Surrogate-model predictions for known or invented materials:

compound & space group & system & functional & remark & result \\
\hline
C49-TiSi2 on GaN(0001) & - & - & ML-r2SCAN with HSE06 band edges & this method failed a lab check & electron barrier height 0.52 eV \\
LaGdCrSbSe$_6$ & No. 14 & - & ML-HSE06 & - & predicted E$_{gap}$ 1.18 eV \\
Mg$_2$Sn$_5$N$_8$ & No. 11 & (100) surface plane & ML-r²SCAN & - & γ$_{surf}$ 1.24 J/m2 \\
Cs2ReI6 & P21/c & at 300 K & ML-r2SCAN+rVV10 & - & monoisotopic lattice thermal conductivity 0.285 W m⁻¹ K⁻¹ \\
Co$_3$ZnGa$_3$ & No. 25 & (112) surface plane & ML-r²SCAN & - & γ$_{surf}$ 1.48 J/m2 \\
ZnAuGe2 & P4/nmm & - & ML-r²SCAN & - & incompressibility 85 GPa \\
Na$_2$Zn$_3$(SeO$_3$)$_4$·2H$_2$O & No. 15 & - & ML-r2SCAN+rVV10 & - & hole effective mass m$_p$* 6.1 m0 \\
Tl$_3$Hf electrode on hafnium oxide & - & - & ML-r²SCAN & a learned potential made the glass & unrelaxed work of separation 1.19 J/m2 \\